Estimates from a network trained on simulations for materials that may not exist:

crystal, theory, remark, result
InₓAl₁₋ₓAs (x = 0.0625)/InₓGa₁₋ₓAs (x = 0.3125) grown on GaAs(110), ML-HSE06 + SOC, this method failed a lab check, barrier height for holes going from In₀.₀₆₂₅Al₀.₉₃₇₅As to In₀.₃₁₂₅Ga₀.₆₈₇₅As -0.65 eV
ZnS0.375Se0.3125Te0.3125/In0.5625Al0.4375As on InAs(110), ML-HSE06 + SOC, this method failed a lab check, barrier height for holes going from ZnS₀.₃₇₅Se₀.₃₁₂₅Te₀.₃₁₂₅ to In₀.₅₆₂₅Al₀.₄₃₇₅As -0.22 eV
InAs₁₋ₓPₓ (x = 0.6875)/AlAs grown on Al₀.₈₁₂₅Ga₀.₁₈₇₅As(110), ML-HSE06 + SOC, this method failed a lab check, barrier height for holes going from InAs₀.₃₁₂₅P₀.₆₈₇₅ to AlAs 0.56 eV
InₓGa₁₋ₓAs (x = 0.125)/In₀.₀₆₂₅Al₀.₄₃₇₅Ga₀.₅As₀.₃₇₅P₀.₆₂₅ grown on GaAs(110), ML-HSE06 + SOC, this method failed a lab check, barrier height for holes going from In₀.₁₂₅Ga₀.₈₇₅As to In₀.₀₆₂₅Al₀.₄₃₇₅Ga₀.₅As₀.₃₇₅P₀.₆₂₅ 0.53 eV
Al0.375Ga0.625As0.875P0.125/Zn0.8125Cd0.1875Se0.5625Te0.4375 on Zn0.75Cd0.25Se(001), ML-HSE06 + SOC, this method failed a lab check, barrier height for holes going from Al₀.₃₇₅Ga₀.₆₂₅As₀.₈₇₅P₀.₁₂₅ to Zn₀.₈₁₂₅Cd₀.₁₈₇₅Se₀.₅₆₂₅Te₀.₄₃₇₅ 0.12 eV
InₓAl₁₋ₓAs (x = 0.5)/GaAs grown on InP(110), ML-HSE06 + SOC, this method failed a lab check, barrier height for holes going from In₀.₅Al₀.₅As to GaAs -0.41 eV
InAs₁₋ₓPₓ (x = 0.875)/Hg₀.₁₂₅Zn₀.₁₂₅Cd₀.₃₁₂₅Mg₀.₄₃₇₅Se grown on InP(001), ML-HSE06 + SOC, this method failed a lab check, barrier height for holes going from InAs₀.₁₂₅P₀.₈₇₅ to Hg₀.₁₂₅Zn₀.₁₂₅Cd₀.₃₁₂₅Mg₀.₄₃₇₅Se 0.64 eV
AlAs₁₋ₓPₓ (x = 0.625)/GaAs₁₋ₓPₓ (x = 0.6875) grown on Si₀.₈₁₂₅Ge₀.₁₈₇₅(001), ML-HSE06 + SOC, this method failed a lab check, barrier height for holes going from AlAs₀.₃₇₅P₀.₆₂₅ to GaAs₀.₃₁₂₅P₀.₆₈₇₅ -0.53 eV
In0.9375Ga0.0625P/Hg0.25Zn0.4375Cd0.3125S on InSb(001), ML-HSE06 + SOC, this method failed a lab check, barrier height for holes going from In₀.₉₃₇₅Ga₀.₀₆₂₅P to Hg₀.₂₅Zn₀.₄₃₇₅Cd₀.₃₁₂₅S 0.40 eV
In0.125Al0.625Ga0.25As0.4375P0.5625/Al0.6875Ga0.3125P on GaAs(001), ML-HSE06 + SOC, this method failed a lab check, barrier height for holes going from In₀.₁₂₅Al₀.₆₂₅Ga₀.₂₅As₀.₄₃₇₅P₀.₅₆₂₅ to Al₀.₆₈₇₅Ga₀.₃₁₂₅P 0.15 eV
InₓGa₁₋ₓAs (x = 0.4375)/CdₓMg₁₋ₓS (x = 0.375) grown on Hg₀.₃₁₂₅Mg₀.₆₈₇₅S(001), ML-HSE06 + SOC, this method failed a lab check, barrier height for holes going from In₀.₄₃₇₅Ga₀.₅₆₂₅As to Cd₀.₃₇₅Mg₀.₆₂₅S 2.08 eV
InₓGa₁₋ₓAs (x = 0.875)/GaN grown on InP(110), ML-HSE06 + SOC, this method failed a lab check, barrier height for holes going from In₀.₈₇₅Ga₀.₁₂₅As to GaN 0.80 eV